Rough figures, taken from calculations and perturbed at random

quartz (SiO2) (P3221), Li interstitial adjacent to C on the O site (Li_i–C_O) by approximate HSE06 (remark: C_O–Li_i(+1) is lower with its parts further apart) → transition level ε(0/+1) measured from the VBM 3.44 eV
4H-SiC (P63mc), O on the C site (O_C) by approximate HSE06 → transition level ε(+1/+2) measured from the VBM 2.48 eV
monoclinic HfO2 (P21/c), O vacancy defect adjacent to Zr on the Hf site (Vac_O–Zr_Hf) by approximate HSE06 → acceptor ionization energy (-1/0) 4.93 eV
rhombohedral perovskite AlLaO3, Mg on the Al site adjacent to Ca on the La site (Mg_Al–Ca_La) by approximate HSE06 → transition level ε(-2/0) measured from the VBM 0.64 eV
diamond-cubic Ge (Fd-3m), S on Ge's site next to Sn on Ge's site by approximate HSE06 → transition level ε(+1/+2) measured from the VBM -0.09 eV
MgO, Al on the Mg site adjacent to Al on the Mg site (Al_Mg–Al_Mg) by approximate HSE06 (remark: at or just beyond a band edge in HSE06) → transition level ε(0/+2) measured from the VBM 7.26 eV
bixbyite In2O3 (Ia-3), interstitial F next to interstitial F by approximate HSE06 (remark: F_i–F_i(0) can rearrange into a lower defect; F_i–F_i can rearrange into a lower defect) → acceptor ionization energy (-1/0) 0.61 eV
beta-Ga2O3 (C2/m), N on the O site adjacent to Li on the Ga site (N_O–Li_Ga) by approximate HSE06 → transition level ε(-2/0) measured from the VBM 2.44 eV
wurtzite ZnO (P63mc), Na on Zn's site next to a vacancy of O by approximate HSE06 → transition level ε(-1/+1) measured from the VBM 1.63 eV
2H-WSe2 (P63/mmc), H interstitial adjacent to Mo on the W site (H_i–Mo_W) by approximate HSE06 → transition level ε(0/+1) measured from the VBM 1.08 eV
diamond cubic Si (Fd-3m), B on Si's site next to Te on Si's site by approximate HSE06 → transition level ε(0/+1) measured from the VBM 1.46 eV
AlN, Si on the Al site adjacent to Hf on the Al site (Si_Al–Hf_Al) by approximate HSE06 → transition level ε(+1/+2) measured from the VBM 4.54 eV
monoclinic ZrO2 (P21/c), vacancy of O next to a vacancy of O by approximate HSE06 → transition level ε(+2/+3) measured from the VBM 3.32 eV
ordered Hf0.5Zr0.5O2 (Pc), W on the Hf site adjacent to Sr on the Hf site (W_Hf–Sr_Hf), an ordered alloy by approximate HSE06 (remark: some electrons of Sr_Hf–W_Hf(-5) may be the host's own; Sr_Hf–W_Hf(-5) may not be converged) → transition level ε(-5/-3) measured from the VBM 5.15 eV
HfSiO4 (I41/amd), N on the O site adjacent to La on the Hf site (N_O–La_Hf) by approximate HSE06 (remark: La_Hf–N_O(+4) may not be converged; the host may rearrange around La_Hf–N_O(+3); the host may rearrange around La_Hf–N_O(+4)) → transition level ε(+3/+4) measured from the VBM 1.01 eV
C (Fd-3m), substitutional N atom (N_C) by approximate HSE06 → acceptor ionization energy (-1/0) 4.47 eV
α-Al2O3, Zr on the Al site adjacent to Si on the Al site (Zr_Al–Si_Al) by approximate HSE06 → transition level ε(0/+2) measured from the VBM 5.13 eV
h-BN (P63/mmc), Mg on the B site adjacent to Al on the B site (Mg_B–Al_B) by approximate HSE06 (remark: Al_B–Mg_B(+1) has rearranged away from the named sites; Al_B–Mg_B(0) has rearranged away from the named sites) → transition level ε(0/+1) measured from the VBM 0.95 eV